# Estimates from a network trained on simulations for possibly hypothetical materials (not first-principles results)

Calculations on Al(100) [Fm-3m] on top of LaOF(100) [P4/nmm] with ML-r2SCAN+rVV10 with HSE06 band edges (remark: this method failed a lab check) yield an n-type SBH of 2.32 eV.
With ML-r2SCAN+rVV10 with HSE06 band edges, we obtain for Pm-3m Fe4N(110) on P21/c ZrO2(11-1) (remark: this method failed a lab check) an n-type SBH of 1.32 eV.
Calculations on SmRh(110) [Pm-3m] on top of Cu₃VS₄(100) [P-43m] with ML-r2SCAN+rVV10 with HSE06 band edges (remark: this method failed a lab check; 4f levels left out) yield an n-type SBH of 0.49 eV.
Calculations on Fm-3m HoAs(100) on Fm-3m CaO(100) with ML-r2SCAN+rVV10 with HSE06 band edges (remark: this method failed a lab check; 4f levels left out) yield an n-type SBH of 2.38 eV.
With ML-r2SCAN+rVV10 with HSE06 band edges, we obtain for Ni₂Ge(001) [Pnma] on top of SrCuAs(0001) [P6₃/mmc] (remark: this method failed a lab check) an n-type SBH of 0.82 eV.
Calculations on I4/mmm In(001) on P4/nmm LaSF(001) with ML-r2SCAN+rVV10 with HSE06 band edges (remark: this method failed a lab check) yield an n-type SBH of -0.17 eV.
Calculations on WN(10-12) [P-6m2] on top of KCl(100) [Fm-3m] with ML-r2SCAN+rVV10 with HSE06 band edges (remark: this method failed a lab check) yield an n-type SBH of 1.61 eV.
With ML-r2SCAN+rVV10 with HSE06 band edges, we obtain for Pm-3m RuAl(100) on P-3m1 Sm2O2S(01-11) (remark: this method failed a lab check; 4f levels left out) an n-type SBH of 1.37 eV.
Calculations on La₂BiO₂(101) [I4/mmm] on top of AgScO₂(0001) [R-3m] with ML-r2SCAN+rVV10 with HSE06 band edges (remark: this method failed a lab check) yield an n-type SBH of 1.28 eV.
Calculations on MnPt(110) [P4/mmm] on top of KHoS₂(0001) [R-3m] with ML-r2SCAN+rVV10 with HSE06 band edges (remark: this method failed a lab check; 4f levels left out) yield an n-type SBH of 2.97 eV.
Calculations on WTe₂(001) [Pmn2₁] on top of GeO₂(10-11) [P3₁21] with ML-r2SCAN+rVV10 with HSE06 band edges (remark: this method failed a lab check) yield an n-type SBH of 1.14 eV.
With ML-r2SCAN+rVV10 with HSE06 band edges, we obtain for Fm-3m DyH2(111) on P-3m1 MgO2H2(0001) (remark: this method failed a lab check; 4f levels left out) an n-type SBH of 2.43 eV.
With ML-r2SCAN+rVV10 with HSE06 band edges, we obtain for Fm-3m Pd(110) on Fm-3m Cs2GeF6(110) (remark: this method failed a lab check) an n-type SBH of 2.74 eV.
Calculations on P63/mmc Ti(10-10) on Fd-3m MgSc2S4(100), fit 2 with ML-r2SCAN+rVV10 with HSE06 band edges (remark: this method failed a lab check) yield an n-type SBH of 0.16 eV.
With ML-r2SCAN+rVV10 with HSE06 band edges, we obtain for BaMoO₃(110) [Pm-3m] on top of AlGaAs₂(112) [P-4m2] [zincblende (110)] (remark: this method failed a lab check) an n-type SBH of 1.15 eV.
Calculations on RuO₂(101) [P4₂/mnm] on top of InN(11-20) [P6₃mc] with ML-r2SCAN+rVV10 with HSE06 band edges (remark: this method failed a lab check) yield an n-type SBH of -0.55 eV.
With ML-r2SCAN+rVV10 with HSE06 band edges, we obtain for P-6m2 LiPd(0001) on Pmn21 Cu2HgSiS4(010) (remark: this method failed a lab check) an n-type SBH of 0.42 eV.
With ML-r2SCAN+rVV10 with HSE06 band edges, we obtain for Pm-3m RuAl(100) on P21/c La2Si2O7(001) (remark: this method failed a lab check) an n-type SBH of 3.14 eV.
Calculations on YAg(110) [Pm-3m] on top of KNbO₃(010) [Amm2] with ML-r2SCAN+rVV10 with HSE06 band edges (remark: this method failed a lab check) yield an n-type SBH of -0.13 eV.
Calculations on Nb₄O₅(101) [P4₂/nmc] on top of Zn₃Mo₂O₉(001) [P2₁/m] with ML-r2SCAN+rVV10 with HSE06 band edges (remark: this method failed a lab check) yield an n-type SBH of 1.12 eV.
With ML-r2SCAN+rVV10 with HSE06 band edges, we obtain for Fm-3m Co2MnSi(110) on R-3m KNdTe2(10-11) (remark: this method failed a lab check; 4f levels left out) an n-type SBH of 0.51 eV.
With ML-r2SCAN+rVV10 with HSE06 band edges, we obtain for RuB₂(001) [Pmmn] on top of Te₄O₉(0001) [R-3] (remark: this method failed a lab check) an n-type SBH of 0.73 eV.
Calculations on In(001) [I4/mmm] on top of CuSb₂(100) [Pa-3] with ML-r2SCAN+rVV10 with HSE06 band edges (remark: this method failed a lab check) yield an n-type SBH of 0.42 eV.
With ML-r2SCAN+rVV10 with HSE06 band edges, we obtain for Al(111) [Fm-3m] on top of Ca₂Ta₂O₇(110) [Fd-3m] (remark: this method failed a lab check) an n-type SBH of 0.91 eV.
With ML-r2SCAN+rVV10 with HSE06 band edges, we obtain for AuSn₄(010) [Ccce] on top of CaSnO₃(0001) [R-3] (remark: this method failed a lab check) an n-type SBH of 1.35 eV.
Calculations on Co₂Al₉(101) [P2₁/c] on top of CaIn₂P₂(10-10) [P6₃/mmc], lattice match 2 with ML-r2SCAN+rVV10 with HSE06 band edges (remark: this method failed a lab check) yield an n-type SBH of 1.31 eV.
Calculations on P63/mmc Ru(0001) on P4/nmm PrOBr(001) with ML-r2SCAN+rVV10 with HSE06 band edges (remark: this method failed a lab check; 4f levels left out) yield an n-type SBH of 1.76 eV.
With ML-r2SCAN+rVV10 with HSE06 band edges, we obtain for TaSi₂(10-10) [P6₄22] on top of MoSe₂(0001) [P6₃/mmc] (remark: this method failed a lab check) an n-type SBH of 0.46 eV.
Calculations on Nb₃S₄(10-10) [P6₃/m] on top of Th₃P₄(100) [I-43d] with ML-r2SCAN+rVV10 with HSE06 band edges (remark: this method failed a lab check) yield an n-type SBH of -0.13 eV.
Calculations on Ti₂AlN(0001) [P6₃/mmc] on top of HgCdTe₂(001) [P-4m2] [zincblende (100)] with ML-r2SCAN+rVV10 with HSE06 band edges (remark: this method failed a lab check) yield an n-type SBH of -0.36 eV.
Calculations on V(110) [Im-3m] on top of Y₃Al₅O₁₂(100) [Ia-3d] with ML-r2SCAN+rVV10 with HSE06 band edges (remark: this method failed a lab check) yield an n-type SBH of 1.47 eV.
With ML-r2SCAN+rVV10 with HSE06 band edges, we obtain for P63/mmc Zn(0001) on I41/amd LuVO4(110) (remark: this method failed a lab check) an n-type SBH of 0.32 eV.